Output of a DFT surrogate for known or invented materials:

trigonal Ta$_{12}$Cr$_{2}$In$_{12}$Mo$_{3}$Pt$_{2}$ (P-3m1, trigonal) was studied in ML-r2SCAN, where its intraband plasma frequency equals 2.20 eV.